crystal & space group & method & reflection dip wavelength λ$_{dip}$ [nm] \\
\hline
cubic Sm$_{3}$Ni$_{6}$Ga$_{2}$ & Im$\bar{3}$m & ML-r²SCAN & 407 \\
orthorhombic Y$_{2}$MgSc$_{2}$Ga$_{2}$N$_{4}$ & Amm2 & ML-r²SCAN & 492 \\
orthorhombic EuRhCu & Pnma & ML-r²SCAN & 552 \\
orthorhombic Ru$_{3}$PtIr$_{2}$CuAl$_{2}$ & Amm2 & ML-r²SCAN & 548 \\
tetragonal CaAuSe$_{3}$ & I$\bar{4}$ & ML-r2SCAN+rVV10 & 498 \\
monoclinic Mg$_{3}$AgIn$_{4}$ & C2/m & ML-r²SCAN & 600 \\
trigonal BaCaCu$_{2}$Pd$_{2}$ & P$\bar{3}$m1 & ML-r2SCAN+rVV10 & 520 \\
tetragonal BaCa$_{2}$AlPd & P4/mmm & ML-r²SCAN & 500 \\
orthorhombic Hf$_{4}$PdGe & Aem2 & ML-r²SCAN & 470 \\
orthorhombic Ti$_{2}$Zn & Fmmm & ML-r²SCAN & 455 \\
TaNi4Pd & F-43m & ML-r²SCAN & 453 \\
Ba2TiSe4 & I4/mmm & ML-r2SCAN+rVV10 & 455 \\